Neural-network predictions for possibly hypothetical materials:

formula  method  interface energy [J/m²]
NiSb/AlGaN2(000-1) interface  ML-r2SCAN  2.06
BePd/Si(110) interface  ML-r2SCAN  0.56
YZn/SiGe(001) interface  ML-r2SCAN  -0.72
CoGa/Cd2SeTe(110) interface  ML-r2SCAN  0.90